Properties predicted by machine learning for possibly hypothetical materials (not simulated directly):

| Compound | Space group | System | Method | Result |
|---|---|---|---|---|
| Mg6ZnBi | P-6m2 | (11-22) surface | ML-RPBE | RPBE Ead(OH) -1.40 eV |
| monoclinic iron arsenide Fe5As7(31-1) slab | C2/m | - | ML-RPBE | RPBE adsorption energy of S -0.42 eV |
| tetragonal Ti2WMg intermetallic | P4/mmm | (102) face | an ML model of the study of adsorption in HSE06+D4 (starting from r2SCAN's structures) | HSE06+D4 adsorption energy of oxygen -3.29 eV |
| tetragonal RbBaGe2Nb3Po9(001) slab | P4mm | - | an ML model of the study of adsorption in HSE06+D4 (starting from r2SCAN+rVV10's structures) | HSE06+D4 adsorption energy of hydrogen 0.18 eV |